These notes report only estimates from a machine-learned model of what the named methods would give, not calculations or measurements. Some random noise has been added.

The surrogate HSE06 data give the Eb for neutral defects (positive = bound) for Cl_O–v_Zr in monoclinic zirconia as about 6.33 eV.
Method: surrogate HSE06; property: pairing energy (neutral pair from neutral constituents, positive if bound); structure: a defect pair of a Mo interstitial and a Na interstitial in rhombohedral lanthanum aluminum oxide (R-3c, #167); value: 1.31 eV.
The table lists the surrogate HSE06 pairing energy (energy released on pairing) for neutral defects for substitutional As on the Zn site paired with substitutional C on the Te site in cubic zinc telluride as 2.7 eV.
Density functional theory with surrogate HSE06 puts the association energy for neutral pair from neutral constituents (positive means attraction) for the cobalt–vacancy complex (Co_Zn–V_Zn) in IGZO (P2/m, monoclinic, chemically ordered alloy) at 2.9 eV.
The table lists the surrogate HSE06 E$_{b}$ for neutral defects (positive means attraction) for Br on N's site next to Cr on Al's site in wurtzite AlN (P63mc) as 1.32 eV.
Here the binding energy E_b for neutral pair from neutral constituents (positive means attraction) for H on O's site next to P on Ge's site in rutile GeO2 (P42/mnm) is given by surrogate HSE06 as 1.4 eV.
